SrHf0.25Sn0.75O3/BiAl0.75Sc0.25O3 on Ba0.5Ca0.5HfO3(001) was studied in an ML model of a dielectric-dependent hybrid + SOC (remark: this method failed a lab check), where its valence band offset ΔE_v (positive if lower in BiAl0.75Sc0.25O3) equals -1.15 eV. Within an ML model of a dielectric-dependent hybrid + SOC, the SrxPb1−xHfO3 (x = 0.5)/BaxPb1−xHfO3 (x = 0.5) heterojunction, strained to SrTiO3 (001) (remark: this method failed a lab check) is found to have a valence band offset ΔE_v (positive if lower in Ba0.5Pb0.5HfO3) of 0.36 eV. Within an ML model of a dielectric-dependent hybrid + SOC, the Ba0.5Ca0.5Zr0.5Hf0.5O3/BaTiO3 heterojunction, strained to LaGaO3 (001) (remark: this method failed a lab check) is found to have a valence band offset ΔE_v (positive if lower in BaTiO3) of -0.75 eV. the La0.5Bi0.5Sc0.5Y0.5O3/NaTaO3 heterojunction, strained to SrTiO3 (001) was studied in an ML model of a dielectric-dependent hybrid + SOC (remark: this method failed a lab check), where its valence band offset ΔE_v (positive if lower in NaTaO3) equals 1.19 eV. Within an ML model of a dielectric-dependent hybrid + SOC, β-Al1.5In0.5O3/β-AlIn0.25Ga0.75O3 on β-Al0.5In0.25Ga1.25O3(−201) (remark: this method failed a lab check) is found to have a valence band offset ΔE_v (positive if lower in β-AlIn0.25Ga0.75O3) of 0.00 eV. the KSbO3/NaTaO3 heterojunction, strained to SrZr0.75Sn0.25O3 (001) was studied in an ML model of a dielectric-dependent hybrid + SOC (remark: this method failed a lab check), where its valence band offset ΔE_v (positive if lower in NaTaO3) equals -0.10 eV. Within an ML model of a dielectric-dependent hybrid + SOC, LaAl0.75Lu0.25O3/CaSnO3 on SrHf0.25Ti0.75O3(001) (remark: this method failed a lab check) is found to have a valence band offset ΔE_v (positive if lower in CaSnO3) of 1.01 eV. the β-Al0.25In0.5Ga1.25O3/β-AlInxGa1−xO3 (x = 0.25) heterojunction, strained to β-In0.25Ga1.75O3 (−201) was studied in an ML model of a dielectric-dependent hybrid + SOC (remark: this method failed a lab check), where its valence band offset ΔE_v (positive if lower in β-AlIn0.25Ga0.75O3) equals 0.37 eV. the β-(AlxGa1−x)2O3 (x = 0.625)/β-Al1.25In0.25Ga0.5O3 heterojunction, strained to β-AlGaO3 (010) was studied in an ML model of a dielectric-dependent hybrid + SOC (remark: this method failed a lab check), where its valence band offset ΔE_v (positive if lower in β-Al1.25In0.25Ga0.5O3) equals 0.06 eV. LaInO3/Sr0.5Pb0.5TiO3 on SrZr0.75Sn0.25O3(001) was studied in an ML model of a dielectric-dependent hybrid + SOC (remark: this method failed a lab check), where its valence band offset ΔE_v (positive if lower in Sr0.5Pb0.5TiO3) equals -0.74 eV. the β-Al0.5In0.25Ga1.25O3/β-(AlxIn1−x)2O3 (x = 0.75) heterojunction, strained to β-Al0.25Ga1.75O3 (010) was studied in an ML model of a dielectric-dependent hybrid + SOC (remark: this method failed a lab check), where its valence band offset ΔE_v (positive if lower in β-Al1.5In0.5O3) equals 0.34 eV. Within an ML model of a dielectric-dependent hybrid + SOC, the β-AlInxGa1−xO3 (x = 0.5)/β-Al1.25In0.5Ga0.25O3 heterojunction, strained to β-Ga2O3 (001) (remark: this method failed a lab check) is found to have a valence band offset ΔE_v (positive if lower in β-Al1.25In0.5Ga0.25O3) of 0.13 eV.